# A fitted model's guesses for real and hypothetical materials (not calculations)

[ML-r2SCAN with HSE06's shift] a-Si37As23S22Te18 (remark: a learned potential made the glass; this method failed a lab check): estimated optical gap E_opt from Tauc extrapolation = 1.46 eV
[ML-r2SCAN with HSE06's shift] a-SiO2-La2O3-ZrO2-Al2O3 (molar ratio 47.8:19.5:26.4:6.3) (remark: a learned potential made the glass; this method failed a lab check): estimated optical gap E_opt from Tauc extrapolation = 5.79 eV
[ML-r2SCAN with HSE06's shift] a-S71Se21In5Te3 (remark: a learned potential made the glass; this method failed a lab check): estimated optical gap E_opt from Tauc extrapolation = 1.79 eV
[ML-r2SCAN with HSE06's shift] a-SnO2-In2O3-HfO2 (molar ratio 58.6:14.9:26.4) (remark: a learned potential made the glass; this method failed a lab check): estimated optical gap E_opt from Tauc extrapolation = 2.84 eV
[ML-r2SCAN with HSE06's shift] a-ZrO2-SrO (molar ratio 55:45) (remark: a learned potential made the glass; this method failed a lab check): estimated optical gap E_opt from Tauc extrapolation = 5.24 eV
[ML-r2SCAN with HSE06's shift] a-Sn49Ga38Se13 (remark: a learned potential made the glass; this method failed a lab check): estimated optical gap E_opt from Tauc extrapolation = 0.32 eV
[ML-r2SCAN with HSE06's shift] amorphous Ba46Si39B15 oxide (remark: a learned potential made the glass; this method failed a lab check): estimated optical gap E_opt from Tauc extrapolation = 5.86 eV
[ML-r2SCAN with HSE06's shift] a-Si0.58Ti0.35B0.07O0.52N0.96 (remark: a learned potential made the glass; this method failed a lab check): estimated optical gap E_opt from Tauc extrapolation = 3.27 eV
[ML-r2SCAN with HSE06's shift] amorphous Zr75Sr15Mg10 oxide (remark: a learned potential made the glass; this method failed a lab check): estimated optical gap E_opt from Tauc extrapolation = 5.24 eV
[ML-r2SCAN with HSE06's shift] a-Ge36Nb23S22Se19 (remark: a learned potential made the glass; this method failed a lab check): estimated optical gap E_opt from Tauc extrapolation = 1.39 eV
[ML-r2SCAN with HSE06's shift] a-Se71Sb21Ga8 (remark: a learned potential made the glass; this method failed a lab check): estimated optical gap E_opt from Tauc extrapolation = 1.24 eV
[ML-r2SCAN with HSE06's shift] amorphous Ca74Na26 oxide (remark: a learned potential made the glass; this method failed a lab check): estimated optical gap E_opt from Tauc extrapolation = 3.97 eV